Properties predicted by machine learning for known or invented materials (not first-principles results)

bilayer CdTe2Cl / ML-r2SCAN+rVV10 (remark: this method failed a lab check) / work of separation 0.334 J/m2
Y6NiGe2S14 (P3) / ML-r2SCAN / predicted energy gap 1.61 eV
Fm-3m Au(110) on P42/mnm SnO2(100) / ML-r2SCAN+rVV10 with HSE06 band edges (remark: this method failed a lab check) / electron Schottky barrier -0.20 eV
Yb4CoAg (F-43m) / ML-r2SCAN / compression modulus 40.8 GPa
CsLiZnO2 (I-4m2) / ML-r2SCAN / electron band mass 0.37 mₑ
cubic ZnSe(100) deposited on cubic GaP(110) / ML-r2SCAN+rVV10 with HSE06 band edges / VBO (ZnSe − GaP) -0.30 eV
(ZnO)0.544(In2O3)0.266(SiO2)0.19 glass / ML-r2SCAN (remark: a learned potential made the glass) / total dielectric constant (electronic + ionic) 12.9
β-AlIn0.25Ga0.75O3/β-Al0.25In0.25Ga1.5O3 on β-Al1.5Ga0.5O3(010) / an ML model of a dielectric-dependent hybrid + SOC (remark: this method failed a lab check) / VBO (β-AlIn0.25Ga0.75O3 − β-Al0.25In0.25Ga1.5O3) -0.10 eV
Sb2S3 (diantimony trisulfide) (P21/c) / ML-r2SCAN+D4 / predicted energy gap 1.85 eV
junction between Hg0.3125Cd0.6875S0.125Te0.875 and AlSb on a (001) InAs0.25Sb0.75 substrate / ML-HSE06 + SOC (remark: this method failed a lab check) / VBO (Hg0.3125Cd0.6875S0.125Te0.875 − AlSb) -0.29 eV
Ag2Ge4O9 (C2/m), neutral O vacancy (VO), μ_O at the O-rich limit / ML-r2SCAN / defect formation enthalpy ΔHf 3.24 eV
AgInTeSe (Cc), antisite Te on the Se sublattice (TeSe), at the chemical potential limit most favorable to the defect / ML-r2SCAN+rVV10 with HSE06 band edges (remark: further charges may be stable) / formation energy ΔEf with the Fermi level at the center of the bandgap -0.03 eV